Estimates, from a fitted model

For each compound: ML-estimated energy of formation [eV/atom]; ML-estimated volume per atom V₀ [Å^3]; ML-estimated bulk modulus [GPa]
Cs2PdBr4: -1.44, 41.8, 11
SbAu (#225): -0.05, 23.0, 76
Sr5MnF5: -2.75, 22.7, 43
K2ReF9: -2.54, 15.25, 18
Sn2Ir4Ru3S16: -0.56, 17.09, 120
Y5As3: -1.38, 24.6, 78
CsCaI3: -1.87, 44.7, 13
WTi2O6: -2.83, 10.69, 230
EuO2: -2.91, 13.14, 170
ScAlF6 (#148): -4.08, 13.11, 28
LaAlSn4: -0.43, 26.2, 58
TiMn: -0.27, 14.03, 130
MgCaGe2O6: -2.60, 11.73, 110
Cs3KRu2Cl12: -1.50, 29.3, 12
CsSm3F10: -4.21, 15.63, 65
NiIr2: 0.02, 13.21, 300
GaH3: 0.17, 13.24, 9
Ca6Sb2IrO13: -2.57, 12.61, 130
NaAlSiH2O5: -2.51, 10.48, 58
Ba2ScCu3O7: -2.13, 13.00, 110
DyAl3: -0.45, 19.27, 77
Cu12Bi4S13: -0.32, 19.34, 43
Ho2BiS: -1.60, 25.7, 74
V2B: -0.60, 10.61, 240